Estimates for ideal, clean interfaces

| compound | theory | remark | W_sep [J/m²] |
|---|---|---|---|
| orthorhombic ZrSi(001) with a tetragonal Ir3Si(110) overlayer | estimated r²SCAN+rVV10 | - | 5.21 |
| TiAl(101) on Sr-ended SrMoO3(001) (cubic perovskite structure) | estimated r²SCAN+rVV10 | this method has passed no lab check, and failed one on pairs that react | 1.26 |
| Pnma PdGe(111) on Pm-3m SmRh(110) | estimated r²SCAN+rVV10 | - | 2.64 |
| cubic Y2Ti2O7(100) with an orthorhombic MgTi2O5(110) overlayer | estimated r²SCAN+rVV10 | - | 1.23 |
| fcc Cu(100) with a hexagonal YB2(10-11) overlayer | estimated r²SCAN+rVV10 | - | 2.72 |
| hexagonal WB2(0001) with a cubic La(100) overlayer | estimated r²SCAN+rVV10 | - | 3.65 |
| tetragonal RuIn3(001) with a cubic TiNiSn(110) overlayer | estimated r²SCAN+rVV10 | - | 2.28 |
| cubic GaN(110) with a tetragonal LuVO4(100) overlayer | estimated r²SCAN+rVV10 | - | 0.72 |
| CsCl-type SmRh(100) with a hexagonal VP(10-10) overlayer | estimated r²SCAN+rVV10 | - | 3.62 |
| I41/amd Sn(100) on Pnma PtSi(100) | estimated r²SCAN+rVV10 | - | 1.91 |
| tetragonal PdS(101) with a cubic BP(110) overlayer | estimated r²SCAN+rVV10 | - | 1.5 |
| CsCl-type YbIn(100) with an orthorhombic NiSi(001) overlayer | estimated r²SCAN+rVV10 | - | 2.5 |
| cubic Co2MnGa(110) with a cubic Ca(100) overlayer | estimated r²SCAN+rVV10 | - | 2.29 |
| pyroxene-type BiGaO3(001) with a CaCu5-type YCo5(10-10) overlayer | estimated r²SCAN+rVV10 | this method failed a lab check: work of separation | 1.66 |
| tetragonal BaTe2(101) with a tetragonal NbP(101) overlayer | estimated r²SCAN+rVV10 | this method failed a lab check: work of separation | 1.69 |
| P6/mmm CoSn(10-10) on Im-3m V(111) | estimated r²SCAN+rVV10 | - | 4.16 |